crystal, space group, system, theory, remark, result
ScB2 on CdS(10-10), -, -, ML-r²SCAN with HSE06 band edges, this method failed a lab check, n-type barrier height 0.17 eV
Hf2Ni12N7, P-6, -, ML-DFT-r2SCAN, -, enthalpy of formation -0.34 eV atom⁻¹
lanthanum niobium silicide LaNbSi, Cm, "Si–Nb exchange defect, charge: 0", ML-DFT-r2SCAN, -, swap energy ΔE_swap for two nearby atoms 1.72 eV
Y5TiPd6 intermetallic, P212121, -, ML-DFT-r2SCAN, -, incompressibility 96 GPa
lanthanum niobium oxide LaNbO, P4/nmm, -, ML-DFT-HSE06, -, estimated band gap 0.00 eV
SrFe2O4, P21/m, "Sr migration by the vacancy mechanism, charge: 2, path: the easiest", ML-r²SCAN on a learned potential's paths, -, barrier height for migration 1.33 eV
half-Heusler NbFeSb(110)/SiC(110) (F-43m) stack, -, -, ML-r²SCAN+rVV10, this method failed a lab check, work of separation (WoS) 3.37 J/m^2
magnesium chromium titanium oxide MgCr2TiO6, R3, -, ML-r²SCAN+U, -, incompressibility 206 GPa
lithium aluminum antimonide Li6AlSb3, P21/m, -, ML-DFT-HSE06, -, estimated band gap 1.00 eV
face-centered cubic metallic silver, -, dilute Al dopant, ML-DFT-r2SCAN, -, solution energy E_sol (elemental solute reference) -0.16 eV
uranium aluminum silicide U2Al3Si, R-3m, -, ML-DFT-r2SCAN, -, incompressibility 90 GPa
Ni3C/amorphous SiO2 stack, -, -, ML-DFT-r2SCAN, a learned potential made the glass; this method failed a lab check, "effective gate work function φm,eff 4.37 eV"
indium gallium selenide In2Ga4Se9, P-1, (001) surface plane, ML-DFT-r2SCAN, -, VBM depth below vacuum 5.91 eV
49.2In2O3–20.3Ga2O3–30.5GeO2 glass (mol%), -, -, ML-r²SCAN+rVV10, a learned potential made the glass, formation energy per atom -1.83 eV atom⁻¹
Zr3AsC2 (0001) surface, P63/mmc, -, ML-RPBE, -, DFT-RPBE adsorption energy E_ads of Cl -2.48 eV
bilayer Mn3Pb2I2, -, -, ML-r²SCAN+rVV10, this method failed a lab check, reversible work of separation per unit interface area 0.299 J/m^2
single-layer PtTe2/AuAl2(111) interface, -, -, ML-r²SCAN+rVV10 with HSE06 band edges, this method failed a lab check, n-type barrier height 0.79 eV
amorphous Ba3S37Te57Se3, -, -, ML-r²SCAN+rVV10, a learned potential made the glass, formation energy per atom 0.07 eV atom⁻¹
Al, Fm-3m, dilute Ta solute, ML-DFT-r2SCAN, -, solution energy E_sol (elemental solute reference) -0.74 eV
lithium magnesium aluminum sulfide LiMgAlS3, P21, -, ML-DFT-r2SCAN, -, estimated band gap 4.46 eV
niobium manganese silicide NbMnSi, P-62m, -, "ML-r²SCAN, quasi-harmonic to first order", -, direction-averaged linear expansion coefficient αL(300 K) computed with the r2SCAN functional 8.0 10⁻⁶/K
Ta(110) on Si-ended La2SiO5(010) (X1 oxyorthosilicate structure), -, -, ML-r²SCAN+rVV10 with HSE06 band edges, -, n-type barrier height 1.71 eV
P42/mnm MoO2(001) on Fm-3m Na2Te(110), -, -, ML-r²SCAN+rVV10 with HSE06 band edges, this method failed a lab check, n-type barrier height 1.37 eV
Al4SiO4, P63mc, -, ML-DFT-r2SCAN, -, average linear thermal expansion coefficient at 300 K 3.7 10⁻⁶/K
LaSc2Mg9 intermetallic, R-3m, "neutral Mg vacancy, Mg-rich regime", ML-DFT-r2SCAN, -, formation energy 1.12 eV
amorphous Si69La31 oxynitride with 46% N, -, -, ML-r²SCAN with HSE06's shift, a learned potential made the glass; this method failed a lab check, estimated Eg (Tauc) 4.50 eV
Mg6RhIr2 intermetallic, P-3m1, (0001) surface plane, ML-DFT-r2SCAN, -, CO adsorption energy (r2SCAN) -1.31 eV
SiSe2 (silicon(IV) selenide), Fdd2, "F replacing Se, defect formation energy minimized over growth conditions", ML-r²SCAN+rVV10 with HSE06 band edges, further charges may be stable, formation energy with the Fermi level at midgap 1.56 eV
Cu3POSe3, Cm, "N replacing Se, defect formation energy minimized over growth conditions", ML-r²SCAN with HSE06 band edges, further charges may be stable, formation energy with the Fermi level at midgap 1.95 eV
strontium gold antimonide Sr6AuSb, P-31c, -, ML-DFT-r2SCAN, -, estimated band gap 0.00 eV
amorphous Y60S27Ta13 oxide, -, -, an ML model of a learned potential, -, mass per unit volume 5.01 g/cm³
K8SrEu3Ge8Te28, P-4m2, -, ML-r²SCAN+rVV10, without LO-TO splitting, maximum zone-center phonon frequency (no LO-TO splitting) 230 1/cm